# Estimates from a network trained on simulations for known or invented materials (not simulated directly)

formula  space group  theory  electronic part of the relative permittivity (ε_el)
copper chromium titanium sulfide CuCrTiS4  No. 3  ML-r2SCAN  15.7
Ca2BNbO6  P21/c  ML-r²SCANh  4.04
uranium iron nickel phosphide UFeNi3P12  No. 146  ML-HSEsol  19.9
C6H4Au2N2Ge2  No. 40  ML-r²SCAN and r²SCAN+rVV10  4.78